Machine-learning estimates, not calculations

ML-predicted HSE06 gives a sodium interstitial beside a C_In substitution in bixbyite In2O3 a binding energy (positive if they attract) (Fermi level at the conduction band's bottom) of 0.54 eV.
estimated HSE06 gives a single Na interstitial and one Sc atom in place of a host B atom on neighbouring sites in hexagonal BN a binding energy for all-neutral constituents of 2.02 eV.
estimated HSE06 gives Bi occupying one Ge site paired with Te on the Ge sublattice at nearest-neighbour distance in germanium a neutral complex dissociation energy of 0.33 eV.
ML-HSE06 predicts that a complex of the Fe-on-Ga substitution and the Ti_Ga substitutional defect at nearest-neighbour separation in wurtzite GaN has a binding energy (positive if they attract) (Fe_Ga(0) + Ti_Ga(+1) → Fe_Ga–Ti_Ga(+1)) of 0.07 eV.
surrogate HSE06 predicts that a complex of cadmium in place of one silicon atom and a selenium atom occupying an oxygen site in α-quartz SiO2 (P3221) has a pair binding energy (Cd_Si(-2) + Se_O(0) → Cd_Si–Se_O(-2)) of 0.64 eV.
ML-predicted HSE06 predicts that B on In's site next to interstitial H in In0.5Ga0.5As, with In and Ga in alternate (001) planes (the real alloy is mostly random) has a fixed-charge binding energy (q = +1) of 0.58 eV.
estimated HSE06 predicts that substitutional Al on the Ga sublattice next to substitutional Si on the In sublattice in crystalline InGaZnO4, with Ga and Zn ordered in rows has a binding energy, neutral complex from neutral partners of 0.04 eV.
ML-HSE06 gives the nearest-neighbour configuration of P occupying one Zr site and Mg occupying one Zr site in monoclinic ZrO2 a binding energy for all-neutral constituents of 3.54 eV.
ML-estimated HSE06 gives substitutional Sb on the Sn site in the first coordination shell of a single Cd atom replacing Sn in rutile SnO2 (P42/mnm) an energy gain upon Cd_Sn(0) + Sb_Sn(+1) → Cd_Sn–Sb_Sn(+1) of 0.26 eV.
surrogate HSE06 predicts that a nearest-neighbor pair of substitutional tin on the gallium sublattice and hafnium on the gallium site in zinc-blende GaP has a binding energy with pair and constituents neutral of -0.23 eV.
ML-predicted hybrid DFT (HSE06) gives Mo on Hf's site next to interstitial vanadium (V, which isn't a vacancy) in HfO2 (Pca21) a pair binding energy ((Mo_Hf–vanadium_i)^2+ from Mo_Hf^0 + vanadium_i^2+, positive means attraction) of 0.53 eV.
ML-estimated HSE06 gives substitutional Bi on the Ge sublattice beside As replacing a Si atom in SiGe, ordered as zinc blende (the real alloy is random) a defect-pair binding energy for As_Si(+1) + Bi_Ge(+1) + 2 e⁻ → As_Si–Bi_Ge(0) of 0.37 eV.
ML-HSE06 gives Be substituting for Y and Se occupying one O site on neighbouring sites in cubic Y2O3 a charge-neutral pair binding energy of 2.07 eV.
ML-predicted HSE06 gives the Be_Cd-H_i complex in zinc-blende CdTe (F-43m) a binding energy in the neutral charge state of 0.37 eV.
ML-HSE06 gives the first-neighbour pair formed by one O atom in place of a host N atom and a single Mo atom replacing Al in wurtzite AlN an energy lowering upon pairing, Mo_Al(-1) + O_N(+1) → Mo_Al–O_N(0) of 1.39 eV.
ML-estimated HSE06 predicts that the Na interstitial paired with a single As atom replacing O at nearest-neighbour distance in rhombohedral LaAlO3 has a defect-pair binding energy for As_O(-1) + Na_i(+1) → As_O–Na_i(0) of 0.42 eV.